Wherever a method is named below, the value is a machine-learned estimate of what it would give, not a calculation or measurement. Some random noise has been added.

ML-estimated DFT-r2SCAN work of separation (relaxed separated slabs minus the joined interface, per unit area, with the impurity on its preferred side) for the interface between copper(111) and baddeleyite-structured hafnium oxide (111) containing 1.2e15 atoms/cm² of B (remark: not checked against measurements): about 1.04 J/m^2.
Estimated segregation energy (final minus initial energy as the dopant leaves the semiconductor interior for the best interface site) for an extra Co atom between lattice sites at the plane of contact between ScPd2Ga and germanium(100) (remark: an idealized interface) (ML-estimated DFT-r2SCAN): -2.0 eV.
The entry for a Ta interstitial paired with a Na interstitial in 2H-AlN records the ML-estimated DFT-HSE06 Eb (energy released on pairing) for neutral pair from neutral constituents as 1.5 eV.
Question: For an interstitial Na atom at the plane of contact between YSn3 and germanium(100) (remark: an idealized interface), what is the interface segregation energy (lowest-energy interface site minus semiconductor bulk site) in ML-estimated DFT-r2SCAN? Answer: -1.5 eV.
The binding energy (positive if they attract) (between neutral defects) that ML-estimated DFT-HSE06 assigns to the (Si_Zn–N_i) defect complex in zinc selenide ZnSe is 3.1 eV.
The predicted relaxed work of separation (cost per unit area of detaching the film, with the impurity on the more favourable face) for a film of niobium(110) on S-terminated Ti2SC(0001) with 2/3 ML of H at the interface (remark: this method has passed no lab check, and failed one on pairs that react), using ML-estimated r2SCAN+rVV10, is about 2.1 J/m^2.
In the ML-estimated r2SCAN+rVV10 description of the interface between copper(001) and divanadium carbide (111) containing 6.7 atoms/nm² of B (remark: this method has passed no lab check, and failed one on pairs that react), the relaxed film-substrate work of separation is 3.62 J/m^2.
For reference, the ML-estimated r2SCAN+rVV10 relaxed work of separation (cost per unit area of detaching the film, with the impurity on the more favourable face) for platinum(111) in contact with tungsten trioxide (010) across an interface containing 0.40 ML of Cl (remark: this method failed a lab check: a work of adhesion's change between two substrates) is 0.3 J/m^2.
Going by ML-estimated DFT-HSE06, the association energy (energy cost of separating the pair) for neutral pair from neutral constituents for the Ruᵢ–Pt_Si pair in zircon-type ZrSiO₄ should be about 5.14 eV.
ML-estimated DFT-HSE06 predicts the defect binding energy (pair and separate parts all uncharged, positive means bound) for the 1NN complex of Y occupying one Mo site with the O_S substitutional defect in ML molybdenum disulfide to be 0.7 eV.
Method: ML-estimated DFT-HSE06; property: pair dissociation energy (energy needed to split the neutral pair into isolated neutral defects); structure: substitutional H on the S site immediately neighbouring a single Cl atom replacing S in ML tungsten disulfide; value: 1.8 eV.
[ML-estimated DFT-HSE06] The binding energy (positive if they attract) (between neutral defects) for a N_O-V_O pair in InGaZnO4 (IGZO) (P2/m, ordered alloy) is 1.44 eV.
ML-estimated r2SCAN+rVV10 work of separation (relaxed separated slabs minus the joined interface, per unit area, with the impurity on its preferred side) for the iron(110)/hafnium carbide (001) stack with 4.0 atoms of C per square nanometre between the layers (remark: this method has passed no lab check, and failed one on pairs that react): 2.9 J/m^2.
Checked the ML-estimated DFT-r2SCAN interfacial work of separation for the gold(111)/Sr-terminated strontium hafnate (101) stack with an amount of B equivalent to 1/3 ML between the layers (remark: not checked against measurements) and got 1.55 J/m^2.
